Neural-network predictions for known or invented materials:

Pd2NiIn (space group P4mm) by ML-r²SCAN -> elastic tensor component C13 138 GPa